Surrogate-model predictions

| Crystal | Functional | Remark | Work of interfacial separation [J/m²] |
|---|---|---|---|
| PtGe₂(010)/Yb(111) interface | estimated r2SCAN+rVV10 | - | 2.42 |
| LaOF(001)/cubic ZnS(110) interface | estimated r2SCAN+rVV10 | - | 0.9 |
| I4/mcm CuAl2(110) on P-3m1 CaCd2Sb2(01-11) | estimated r2SCAN+rVV10 | this method failed a lab check: work of separation | 1.06 |
| MgGeN₂(010)/monoclinic HfZrO₄(102̄) [ferroelectric hafnia (210)] interface | estimated r2SCAN+rVV10 | - | 1.6 |
| Fd-3m LaRu2(110) on F-43m GaAs(100) | estimated r2SCAN+rVV10 | this method failed a lab check: work of separation | 2.46 |
| TaSe₃(001)/ScPt₃(110) interface | estimated r2SCAN+rVV10 | - | 2.12 |
| TiSe₂(0001)/cubic GeTe(100) interface | estimated r2SCAN+rVV10 | this method failed a lab check: work of separation | 0.33 |
| Ccce AuSn4(001) on Fd-3m C(111) | estimated r2SCAN+rVV10 | this method failed a lab check: work of separation | 2.77 |